{"formula": "magnesium metasilicate", "sg": "P1̄", "xc": "ML-PBE0", "εs": 6.4}
{"formula": "Li₂Pb₂US₆ (lithium lead uranium sulfide)", "sg": "P2₁/c", "xc": "ML-r2SCAN and r2SCAN+rVV10", "εs": 30}
{"formula": "SrCr2Rh2Br14", "sg": "R-3m", "xc": "ML-r2SCAN+U+rVV10 and HSE06", "εs": 6.3}
{"formula": "AcPdTeO₆", "sg": "Immm", "xc": "ML-r2SCANh", "εs": 12}
{"formula": "Ca23ZnHf4O32", "sg": "Amm2", "xc": "ML-r2SCAN", "εs": 15}
{"formula": "Mg3ScNb2MoP3O20", "sg": "Ima2", "xc": "ML-r2SCAN", "εs": 14}
{"formula": "Li₃Nb₂Te₃O₂F₂₁", "sg": "Fm3̄m", "xc": "ML-r2SCAN", "εs": 9}
{"formula": "MgNiZrO4", "sg": "P2", "xc": "ML-r2SCAN+U, with HSE06's ε∞", "εs": 14}
{"formula": "Ga₂SiO₅", "sg": "Ama2", "xc": "ML-r2SCANh", "εs": 7}
{"formula": "MgAl2GeN4", "sg": "Pmc21", "xc": "ML-r2SCAN", "εs": 8}
{"formula": "Ba₂Ni₂O₂TeSe", "sg": "P3m1", "xc": "ML-r2SCAN", "εs": 14}
{"formula": "SrHf₇O₁₅ (strontium hafnium oxide)", "sg": "P1̄", "xc": "ML-r2SCAN and HSE06", "εs": 18}